Neural-network predictions (not first-principles results)

Task: estimate the ML-r²SCAN result for Y3ScIr4 (P4/mmm).
Answer: transverse sound velocity 2.10 km s⁻¹

Task: estimate the ML-r²SCAN+rVV10 result for Sr3ScAs3 (Pnma).
Answer: transverse sound velocity 2.39 km s⁻¹

Task: estimate the ML-r²SCAN result for tetragonal La2Si4CuGe3 (P-4m2).
Answer: transverse sound velocity 2.43 km s⁻¹

Task: estimate the ML-r²SCAN result for tetragonal La2Ru2Al2W (P42/mmc).
Answer: transverse sound velocity 2.12 km s⁻¹